Estimates, from a fitted model

For each compound: ML-estimated thermal conductivity [W/(m K)]; ML-estimated mean atomic volume [Å³]
Ca2 O1: 78 24.9
B3 Ba4 Gd1 O10: 1.52 15.16
Bi1 Li1 Te2: 0.70 28.9
Mg8 Si1 Sn3: 3.84 24.6
Sr3Nb2VO9: 2.63 12.59
In2 Li1: 49.4 22.6
DyTl2Br5: 0.385 33.1
Sr₀.₆Zn₀.₄Se: 1.17 26.6
MnPdCl6: 1.61 23.0
Mo1 P8 Ru1: 12.6 15.02
Ge₀.₀₃Mn₃Si₁.₉₇Te₆: 1.66 27.6
Ag1 Co1 F4 K1: 1.10 14.83
Co1 Ga2 Te4: 2.87 28.3
O6 Ta2 Te1: 2.63 13.53
Ag2 In1 La1 Te4: 0.51 29.9
Al2 Ca1 Eu3 Fe6 O16: 3.82 11.06
As1 Ba1 Sb1 Se2: 0.63 30.0
CaH4SeO6: 1.37 10.94
Fe4 La1 Si12: 7.0 13.93
Ca₃.₈₄Er₀.₁₆Bi₃: 0.76 31.6
TbMn3B3Se9S2: 1.63 21.4
lutetium scandate: 3.33 12.04
Cs2 O6 Se1 Zr1: 1.76 17.55
Cs2 S3 Si1: 0.76 32.9
B1 Er1 Ni2 O10 P2: 3.47 10.44
NbSn₀.₀₉₃C₀.₈₃₇: 20.0 12.28
Ag₀.₀₈Cu₀.₉₂O: 3.84 10.60
MnSi3: 8.3 12.89
Hg1 Mn3 S4: 1.79 21.7
Ba2 Se4 Si1: 0.82 29.9
Ti0.907Sn0.1S2: 3.39 19.54